Crystal, Symmetry, Theory, Remark, Result
Si0.54B0.37Al0.09O1.244N0.351 glass, -, ML-r2SCAN+rVV10, a learned potential made the glass, ΔE_form -2.36 eV atom⁻¹
CsIr4Ge3, P4/mmm, ML-DFT-r2SCAN, -, free-carrier plasma frequency 3.76 eV
junction between In0.9375Al0.0625As0.5P0.5 and AlxGa1−xAs (x = 0.4375) grown on GaAs0.875P0.125(001), -, ML-HSE06 + spin-orbit coupling, this method failed a lab check, conduction band offset of Al0.4375Ga0.5625As with respect to In0.9375Al0.0625As0.5P0.5 0.67 eV
amorphous Si64Hf22La14 oxide, -, ML-r2SCAN+rVV10, a learned potential made the glass, Young's modulus 76 GPa